ML-r²SCAN gives CrCo₆Al in P4/mmm a (ρλ)_max (worst transport axis) of 15 ×10⁻¹⁶ Ω m².

ML-r²SCAN gives BaSr₅Ga₆ in Cmmm a (ρλ)_max (worst transport axis) of 23 ×10⁻¹⁶ Ω m².

ML-r²SCAN gives Y₂Ni₂Cu in Immm a (ρλ)_max (worst transport axis) of 22 ×10⁻¹⁶ Ω m².

ML-r²SCAN predicts that Ta₁₂NbGa₂CoPt₂ in P-62m has a (ρλ)_max (worst transport axis) of 33 ×10⁻¹⁶ Ω m².

ML-r²SCAN gives Ca₂Pd₄CuSi₃ in P-4m2 a (ρλ)_max (worst transport axis) of 20 ×10⁻¹⁶ Ω m².

ML-r²SCAN gives Ga₄VCo₃ in Pmmm a (ρλ)_max (worst transport axis) of 47 ×10⁻¹⁶ Ω m².

ML-r²SCAN predicts that Hf2Zn3Cu3Sn4Au2 in P4/mmm has a (ρλ)_max (worst transport axis) of 41 ×10⁻¹⁶ Ω m².

ML-r²SCAN predicts that SrIn₂Sn₂ in P-3m1 has a (ρλ)_max (worst transport axis) of 87 ×10⁻¹⁶ Ω m².

ML-r²SCAN gives Sc₁₀Ti₃In₁₂Ag₂W in P4/mmm a (ρλ)_max (worst transport axis) of 69 ×10⁻¹⁶ Ω m².

ML-r²SCAN gives FeCo₇Ag₂ in P-1 a (ρλ)_max (worst transport axis) of 12 ×10⁻¹⁶ Ω m².

ML-r²SCAN gives HfTi₅N₄ in C2/m a (ρλ)_max (worst transport axis) of 25 ×10⁻¹⁶ Ω m².

ML-r²SCAN gives VPt₂Ag in P4/mmm a (ρλ)_max (worst transport axis) of 15 ×10⁻¹⁶ Ω m².

ML-r²SCAN gives La2Ir3CuP4 in P-4m2 a (ρλ)_max (worst transport axis) of 40 ×10⁻¹⁶ Ω m².

ML-r²SCAN gives TcGaGe in I4/mmm a (ρλ)_max (worst transport axis) of 30 ×10⁻¹⁶ Ω m².

ML-r²SCAN predicts that Pd₅AlIr₆ in Immm has a (ρλ)_max (worst transport axis) of 11 ×10⁻¹⁶ Ω m².

ML-r²SCAN gives Hf₂MnCo₆ in Fmmm a (ρλ)_max (worst transport axis) of 19 ×10⁻¹⁶ Ω m².

ML-r²SCAN predicts that Mg3HAu in Cmcm has a (ρλ)_max (worst transport axis) of 19 ×10⁻¹⁶ Ω m².

ML-r²SCAN predicts that Ti2AcAg2 in P4/mbm has a (ρλ)_max (worst transport axis) of 40 ×10⁻¹⁶ Ω m².

ML-r²SCAN gives LaIrGe₂ in Cmcm a (ρλ)_max (worst transport axis) of 47 ×10⁻¹⁶ Ω m².

ML-r²SCAN predicts that MgFeIr4Ga2 in P4/mmm has a (ρλ)_max (worst transport axis) of 24 ×10⁻¹⁶ Ω m².

ML-r²SCAN gives Fe₅Al₂ in R-3m a (ρλ)_max (worst transport axis) of 11 ×10⁻¹⁶ Ω m².

ML-r²SCAN predicts that CaPd₂Ga₂ in P4/nmm has a (ρλ)_max (worst transport axis) of 25 ×10⁻¹⁶ Ω m².

ML-r²SCAN gives Hf₄ZnLiC₂ in P-6m2 a (ρλ)_max (worst transport axis) of 64 ×10⁻¹⁶ Ω m².

ML-r²SCAN gives ZrRu₅Al₄ in P4/mmm a (ρλ)_max (worst transport axis) of 14 ×10⁻¹⁶ Ω m².